Approximate values from a learned model.

Q: What does ML-r2SCAN give for dysprosium oxide (Dy2O3) (I-4) (at T = 300 K)?
A: The phonon thermal conductivity of the isotopically pure crystal is 5.2 W m-1 K-1.

Task: estimate the ML-r2SCAN+rVV10 result for Mg2In2O5 (P-3m1) (at T = 300 K).
Answer: phonon thermal conductivity of the isotopically pure crystal 10.7 W m-1 K-1

Task: estimate the ML-r2SCAN result for LaIn3N4 (Cm).
Answer: r2SCAN-BTE orientationally averaged lattice thermal conductivity at room temperature in the isotopically pure limit 20.6 W m-1 K-1

Q: What does ML-r2SCAN give for Cs2Pb2Si2O7 (P-3m1) (at T = 300 K)?
A: The phonon thermal conductivity of the isotopically pure crystal is 1.59 W m-1 K-1.

Task: estimate the ML-r2SCAN+rVV10 result for KNdSe2 (R-3m).
Answer: r2SCAN-BTE orientationally averaged lattice thermal conductivity at room temperature in the isotopically pure limit 4.0 W m-1 K-1

Q: What does ML-r2SCAN give for Ba4GaTaO8 (Cmmm) (at T = 300 K)?
A: The phonon thermal conductivity of the isotopically pure crystal is 4.4 W m-1 K-1.

Q: What does ML-r2SCAN give for Sr3Hf2O7 (Cmcm)?
A: The r2SCAN-BTE orientationally averaged lattice thermal conductivity at room temperature in the isotopically pure limit is 2.76 W m-1 K-1.

Task: estimate the ML-r2SCAN+rVV10 result for SrMg2Sb2 (P-3m1).
Answer: r2SCAN-BTE orientationally averaged lattice thermal conductivity at room temperature in the isotopically pure limit 7.5 W m-1 K-1

Q: What does ML-r2SCAN give for CaZnSi2O6 (C2/c)?
A: The r2SCAN-BTE orientationally averaged lattice thermal conductivity at room temperature in the isotopically pure limit is 5.4 W m-1 K-1.

Q: What does ML-r2SCAN+rVV10 give for BiInBaThTe6 (R3) (temperature: 300)?
A: The r2SCAN-BTE orientationally averaged lattice thermal conductivity at room temperature in the isotopically pure limit is 0.63 W m-1 K-1.

Task: estimate the ML-r2SCAN+rVV10 result for LaGaSiAg2GeTe8 (P-1) (at T = 300 K).
Answer: phonon thermal conductivity of the isotopically pure crystal 0.49 W m-1 K-1

Q: What does ML-r2SCAN give for Cs3K3Hf2O7 (I213)?
A: The r2SCAN-BTE orientationally averaged lattice thermal conductivity at room temperature in the isotopically pure limit is 0.66 W m-1 K-1.

Q: What does ML-r2SCAN give for PaTl2BiSe6 (R3c) (temperature: 300)?
A: The r2SCAN-BTE orientationally averaged lattice thermal conductivity at room temperature in the isotopically pure limit is 0.49 W m-1 K-1.

Task: estimate the ML-r2SCAN result for Li2InTaO6 (R3) (at 300 K).
Answer: phonon thermal conductivity of the isotopically pure crystal 4.8 W m-1 K-1

Task: estimate the ML-r2SCAN+U result for Y2MgMnO6 (P21/c) (at T = 300 K).
Answer: phonon thermal conductivity of the isotopically pure crystal 7.2 W m-1 K-1

Task: estimate the ML-r2SCAN result for Ca3MoP4 (Pmn21).
Answer: r2SCAN-BTE orientationally averaged lattice thermal conductivity at room temperature in the isotopically pure limit 3.8 W m-1 K-1

Q: What does ML-r2SCAN+U give for Cd4FeTi2O10 (P21) (at T = 300 K)?
A: The phonon thermal conductivity of the isotopically pure crystal is 2.02 W m-1 K-1.

Task: estimate the ML-r2SCAN result for Ra3Am4O9 (Cc) (temperature: 300).
Answer: r2SCAN-BTE orientationally averaged lattice thermal conductivity at room temperature in the isotopically pure limit 1.12 W m-1 K-1

Q: What does ML-r2SCAN give for tantalum pentafluoride (TaF5) (Pnma)?
A: The r2SCAN-BTE orientationally averaged lattice thermal conductivity at room temperature in the isotopically pure limit is 1.22 W m-1 K-1.

Q: What does ML-r2SCAN+U give for MgMoAs2O7 (P-1) (at T = 300 K)?
A: The phonon thermal conductivity of the isotopically pure crystal is 3.06 W m-1 K-1.

Task: estimate the ML-r2SCAN result for TlBi2O4Cl (P4/mmm) (temperature: 300).
Answer: r2SCAN-BTE orientationally averaged lattice thermal conductivity at room temperature in the isotopically pure limit 4.4 W m-1 K-1

Task: estimate the ML-r2SCAN+U result for HfMg2Ni5O10 (P41) (at T = 300 K).
Answer: phonon thermal conductivity of the isotopically pure crystal 10.6 W m-1 K-1

Task: estimate the ML-r2SCAN+U result for KNbO2F2 (P21/m) (at T = 300 K).
Answer: phonon thermal conductivity of the isotopically pure crystal 1.68 W m-1 K-1

Q: What does ML-r2SCAN+rVV10 give for PbSBr (C2/m) (at T = 300 K)?
A: The phonon thermal conductivity of the isotopically pure crystal is 0.83 W m-1 K-1.

Q: What does ML-r2SCAN give for Pt5Re3O15Cl (P63cm) (at T = 300 K)?
A: The phonon thermal conductivity of the isotopically pure crystal is 7.4 W m-1 K-1.

Q: What does ML-r2SCAN give for Zn2Al2Te5 (Cmc21) (at T = 300 K)?
A: The phonon thermal conductivity of the isotopically pure crystal is 5.0 W m-1 K-1.

Q: What does ML-r2SCAN give for Ti3Sn7O20 (Cmmm)?
A: The r2SCAN-BTE orientationally averaged lattice thermal conductivity at room temperature in the isotopically pure limit is 16.9 W m-1 K-1.

Task: estimate the ML-r2SCAN result for Mg2SnSiP4 (I-4) (temperature: 300).
Answer: r2SCAN-BTE orientationally averaged lattice thermal conductivity at room temperature in the isotopically pure limit 19.5 W m-1 K-1

Task: estimate the ML-r2SCAN+rVV10 result for Ra2BeZn3P4 (P21) (at 300 K).
Answer: phonon thermal conductivity of the isotopically pure crystal 2.34 W m-1 K-1

Q: What does ML-r2SCAN give for HfMoO5 (Pnma) (at T = 300 K)?
A: The phonon thermal conductivity of the isotopically pure crystal is 1.73 W m-1 K-1.

Q: What does ML-r2SCAN+rVV10 give for SrICuO3 (P21/m) (at T = 300 K)?
A: The phonon thermal conductivity of the isotopically pure crystal is 1.76 W m-1 K-1.

Q: What does ML-r2SCAN give for MgCl2·12H2O (P21/c) (at T = 300 K)?
A: The phonon thermal conductivity of the isotopically pure crystal is 1.50 W m-1 K-1.